The (221) surface of MgAg2Al [Fm-3m] was studied in ML-r2SCAN, where its workfunction equals 4.08 eV. The (31-1) facet of KNpN2 [C2/m, no. 12] (from the bulk band edges) was studied in ML-r2SCAN, where its valence band maximum below the vacuum level equals 2.71 eV. ScAsO3 [Pnma, no. 62] was studied in ML-HSE06, where its predicted bandgap equals 3.94 eV. Within ML-r2SCAN with hybrid band edges, a-CaHfO3 on Si3Ge (remark: a learned potential made the glass; this method failed a lab check) is found to have a conduction band offset (CaHfO3 relative to Si3Ge) of 1.93 eV. amorphous Si0.52Al0.37B0.11O0.9N0.57 was studied in ML-r2SCAN+rVV10 (remark: a learned potential made the glass), where its E_form equals -2.19 eV atom⁻¹. KTaSe2 [P63/mmc, no. 194] was studied in ML-r2SCAN, where its me* equals 0.56 mₑ. Within ML-HSE06, Ca vacancy in K2BaCaSb2 [Pmc21] (remark: further charges may be stable) is found to have a (+/0) thermodynamic transition level above the valence band edge of 0.21 eV. The (010) surface of KSbS2 [Cc] was studied in ML-r2SCAN+rVV10, where its valence band maximum below the vacuum level equals 4.66 eV. Ti2NbO2Cl [P-6m2, no. 187] was studied in ML-r2SCAN, where its predicted bandgap equals 0.00 eV. Within ML-r2SCAN with HSE06 band edges, Nd on Ti's site in Sr3TiGeO7 [I4mm] (in the growth that favours it most) (remark: further charges may be stable) is found to have a defect formation energy with EF halfway between the VBM and CBM of 2.20 eV. Within ML-r2SCAN, Mn8Cu3Ni3Sb2 [R-3m, no. 166] is found to have a modulus of elasticity in shear of 42.4 GPa. Within ML-r2SCAN, K2NaSnOF5 [Cmcm, no. 63] is found to have a heat of formation of -2.79 eV atom⁻¹. Within ML-r2SCAN, TaIr on an O-terminated diamond(100) substrate is found to have an areal energy density of the interface of -2.35 J/m2. Within ML-r2SCAN+U, tricalcium silicate (Ca3SiO5) [I4/m, no. 87] is found to have a me* of 0.52 mₑ. Within ML-r2SCAN, the (10-11) facet of Te2Pd3Cu [R-3m, no. 166] is found to have a workfunction of 4.76 eV. InCu6SnTe6 [P-62m, no. 189] was studied in ML-HSE06, where its predicted bandgap equals 0.00 eV.